Machine-learning estimates, not calculations

According to surrogate r2SCAN, La_Si–V_Si pair with charge +3 in Si [Fd-3m] (diamond-cubic) has a migration barrier of 2.58 eV.
At the surrogate HSE06 level, Ga(i), q = -1 in germanium shows an activation energy for migration of 0.87 eV.
At the ML-r2SCAN level, Hf migration by the interstitial mechanism in YOF [R-3m] (rhombohedral, charge +4) shows a diffusion barrier of 2.17 eV.
According to surrogate r2SCAN, the interstitial Sb atom with charge +5 in ZrO2 [P42/nmc] (tetragonal) has a hopping barrier for long-range diffusion of 2.83 eV.
At the ML-r2SCAN level, S in interstitial configuration in charge state +2 in zircon, ZrSiO4 shows a migration barrier of 1.33 eV.
At the surrogate HSE06 level, W atom at an interstitial site carrying total charge +4 in SiC (3C) shows a diffusion barrier of 2.84 eV.
According to surrogate r2SCAN, the +1 state of diffusing N interstitials in In2O3 [Ia-3] (bixbyite) has a migration barrier of 1.75 eV.
According to ML-estimated r2SCAN, the 0 state of substitutional As on the C sublattice diffusing with a C vacancy in C (diamond-cubic) has an energy barrier for diffusion (excluding formation) of 8.5 eV.
At the ML-estimated r2SCAN level, N in interstitial configuration in the +1 charge state in Al2O3 (corundum) shows a kinetic barrier to long-range diffusion of 2.52 eV.
At the ML-estimated r2SCAN level, Hf atom at an interstitial site [+1] in CaF2 [Fm-3m] (fluorite-type) shows a migration barrier of 1.92 eV.
According to ML-estimated r2SCAN, S atom at an interstitial site carrying total charge +2 in zinc-blende InP has a rate-limiting migration barrier of 1.29 eV.
At the ML-HSE06 level, the -6 state of Ag_Hf with a neighbouring V_Hf in monoclinic HfO2 shows a rate-limiting migration barrier of 2.48 eV.